Machine-learning estimates, not calculations

formula & theory & remark & W$_{sep}$ [J/m²] \\
\hline
P4/mmm TiAlN2(001) [rock salt (100)] on Fm-3m Na2Te(110) & ML-r²SCAN+rVV10 & this method failed a lab check: work of separation & 0.64 \\
Ir$_2$Si (001) (Pnma) with a Ni$_3$S$_2$ (10$\bar{1}$1) (R32) overlayer & ML-r²SCAN+rVV10 & - & 2.04 \\
Si$_2$CN$_4$ (100) (Aea2) with a Nb (110) (Im$\bar{3}$m) overlayer & ML-r²SCAN+rVV10 & this method failed a lab check: work of separation & 2.49 \\
HoMg (110) (Pm$\bar{3}$m) with a Zr$_2$Se (100) (Pnnm) overlayer & ML-r²SCAN+rVV10 & - & 1.75 \\
Pm-3m ScPt3(110) on P4/mmm SrNb4O6(001) & ML-r²SCAN+rVV10 & - & 1.94 \\
SrUO$_4$ (01$\bar{1}$2) (R$\bar{3}$m) with a Cu$_3$PSe$_4$ (010) (Pmn2$_1$) overlayer & ML-r²SCAN+rVV10 & - & 0.72 \\
Bi$_2$OS$_2$ (001) (P4/nmm) with a PtIn$_2$ (111) (Fm$\bar{3}$m) overlayer & ML-r²SCAN+rVV10 & this method failed a lab check: work of separation & 0.53 \\
Hf$_5$Ge$_3$ (0001) (P6$_3$/mcm) with a MgPd (111) (Pm$\bar{3}$m) overlayer & ML-r²SCAN+rVV10 & - & 3.85 \\